Approximate values from a learned model for real and hypothetical materials.

ML-r2SCAN+rVV10 run on amorphous Al72Si21La7 oxynitride with 22% N (remark: a learned potential made the glass) finished: formation energy relative to the pure elements = -2.75 eV atom⁻¹
ML-r2SCAN+rVV10 run on non-crystalline (HfO₂)₀.₅₆(ZrO₂)₀.₂₈(SiO₂)₀.₁₆ (remark: a learned potential made the glass) finished: formation energy relative to the pure elements = -3.58 eV atom⁻¹
ML-r2SCAN+rVV10 run on non-crystalline Hf₀.₇₆Al₀.₂₄O₀.₅N₀.₉₂ (remark: a learned potential made the glass) finished: formation energy relative to the pure elements = -2.31 eV atom⁻¹
ML-r2SCAN+rVV10 run on amorphous Zr45As31Hf13Nb11 oxide (remark: a learned potential made the glass) finished: formation energy relative to the pure elements = -2.93 eV atom⁻¹
ML-r2SCAN+rVV10 run on amorphous In35Ge17Se23Te25 (remark: a learned potential made the glass) finished: formation energy relative to the pure elements = -0.25 eV atom⁻¹
ML-r2SCAN+rVV10 run on amorphous C62Hf19N9H10 at 2.328 g/cm³ (remark: a learned potential made the glass) finished: formation energy relative to the pure elements = -0.18 eV atom⁻¹
ML-r2SCAN+rVV10 run on non-crystalline (Nb₂O₅)₀.₅₁₅(WO₃)₀.₃₀₃(ZrO₂)₀.₁₈₂ (remark: a learned potential made the glass) finished: formation energy relative to the pure elements = -2.76 eV atom⁻¹
ML-r2SCAN+rVV10 run on non-crystalline (SnO₂)₀.₇₁₅(In₂O₃)₀.₁₇(Ga₂O₃)₀.₀₄₂(SiO₂)₀.₀₇₃ (remark: a learned potential made the glass) finished: formation energy relative to the pure elements = -1.84 eV atom⁻¹
ML-r2SCAN+rVV10 run on amorphous Zr4S53Te43 (remark: a learned potential made the glass) finished: formation energy relative to the pure elements = 0.05 eV atom⁻¹
ML-r2SCAN+rVV10 run on amorphous Ge77Fe14Si9 oxide (remark: a learned potential made the glass) finished: formation energy relative to the pure elements = -1.87 eV atom⁻¹
ML-r2SCAN+rVV10 run on amorphous B73N16Si11 at 2.528 g/cm³ (remark: a learned potential made the glass) finished: formation energy relative to the pure elements = -0.06 eV atom⁻¹
ML-r2SCAN+rVV10 run on amorphous Hf88S12 oxide (remark: a learned potential made the glass) finished: formation energy relative to the pure elements = -3.54 eV atom⁻¹
ML-r2SCAN+rVV10 run on amorphous Ta70Ti30 oxide (remark: a learned potential made the glass) finished: formation energy relative to the pure elements = -3.10 eV atom⁻¹
ML-DFT-r2SCAN run on amorphous Au84Hf16 (remark: a learned potential made the glass) finished: formation energy relative to the pure elements = -0.32 eV atom⁻¹
ML-r2SCAN+rVV10 run on amorphous Al92Hf8 oxide (remark: a learned potential made the glass) finished: formation energy relative to the pure elements = -3.27 eV atom⁻¹
ML-r2SCAN+rVV10 run on non-crystalline Si₄₇C₃₆H₁₇ (mass density 2.254 g cm⁻³) (remark: a learned potential made the glass) finished: formation energy relative to the pure elements = 0.19 eV atom⁻¹